formula; space group; method; result
stannous sulfide; R-3m; ML-r2SCAN+rVV10; figure of merit ρλ along the optimal transport axis 179 ×10⁻¹⁶ Ω m²
Pb2OBrF; Cmme; ML-r²SCAN; bulk modulus under hydrostatic loading 33 GPa